Q: What does ML-PBEsol give for ScCuAg (space group I4mm, tetragonal)?
A: The bulk modulus is 110 GPa.